Estimates for ideal, clean interfaces

1. Bi (0001)/TaAs (103) junction: ML-r2SCAN+rVV10 work of separation 0.7 J/m²
2. Cd (0001)/Zr-terminated Zr2SnC (0001): ML-r2SCAN+rVV10 (remark: this method has passed no lab check, and failed one on pairs that react) work of separation 2.7 J/m²
3. ScAl3 (110)/Mn5Ge3 (10-10) junction: ML-r2SCAN+rVV10 work of separation 2.6 J/m²
4. Pm-3m HoRh(110) on Fm-3m Au(111): ML-r2SCAN+rVV10 work of separation 2.8 J/m²
5. Sn (101)/Li2O (111) junction: ML-r2SCAN+rVV10 (remark: this method failed a lab check: work of separation) work of separation 0.4 J/m²
6. TaAs (101)/CaCN2 (11-20) junction: ML-r2SCAN+rVV10 (remark: this method failed a lab check: work of separation) work of separation 0.8 J/m²
7. SrTiO3 (100)/NaRhO2 (10-14) junction: ML-r2SCAN+rVV10 work of separation 1.5 J/m²
8. La (111)/Al-terminated LiAlO2 (101): ML-r2SCAN+rVV10 (remark: this method failed a lab check: a work of adhesion's change between two substrates) work of separation 2.2 J/m²
9. Pm-3m LaMg(110) on P4/nmm BaHCl(001): ML-r2SCAN+rVV10 (remark: this method failed a lab check: work of separation) work of separation 0.4 J/m²
10. V3Sn (110)/RuAl (110) junction: ML-r2SCAN+rVV10 work of separation 5.1 J/m²
11. HfSi2 (010)/Hf5Te4 (110) junction: ML-r2SCAN+rVV10 work of separation 2 J/m²
12. NbSe2 (0001)/Na (110) junction: ML-r2SCAN+rVV10 work of separation 1.5 J/m²
13. I4/mcm Zr2Ni(101) on P63/mmc La(0001): ML-r2SCAN+rVV10 work of separation 2.5 J/m²
14. Ru5Si3 (010)/Bi2SiO5 (110) junction: ML-r2SCAN+rVV10 (remark: this method failed a lab check: work of separation) work of separation 2.3 J/m²
15. Cmcm FeAl6(001) on Cmcm YGe3(010): ML-r2SCAN+rVV10 work of separation 2.2 J/m²
16. PbTe (111)/Sr3P2O8 (0001) junction: ML-r2SCAN+rVV10 work of separation 0.4 J/m²
17. Li (110)/TbVO4 (110) junction: ML-r2SCAN+rVV10 (remark: this method failed a lab check: work of separation) work of separation 1.7 J/m²
18. MgAg (100)/TiO2 (101) [P4_2/mnm] junction: ML-r2SCAN+rVV10 (remark: this method failed a lab check: work of separation) work of separation 1.8 J/m²
19. PtS (100)/Ba2ZnN2 (101) junction: ML-r2SCAN+rVV10 work of separation 1.8 J/m²
20. BaNb4O6 (001)/In (110) junction: ML-r2SCAN+rVV10 work of separation 0.8 J/m²
21. Ta2B (001)/MgO (100) junction: ML-r2SCAN+rVV10 (remark: this method failed a lab check: work of separation) work of separation 1.4 J/m²
22. R-3m MoB2(01-12) on Fd-3m Bi2Ru2O7(111): ML-r2SCAN+rVV10 work of separation 2.8 J/m²
23. fcc Co (110)/MgS (100) junction: ML-r2SCAN+rVV10 (remark: this method failed a lab check: work of separation) work of separation 1.6 J/m²
24. MnPt (101)/tetragonal YSi2 (001) junction: ML-r2SCAN+rVV10 work of separation 3 J/m²